Values estimated by a neural network for known or invented materials (not first-principles results):

When a dilute Au dopant in nickel (Ni) (Fm3̄m) is calculated with ML-r2SCAN, the enthalpy of solution from the pure element is 0.87 eV. When the (101̄4) face of La₆CoIr (R3̄) is calculated with ML-PBEsol, the surface energy σ is 0.74 J m⁻².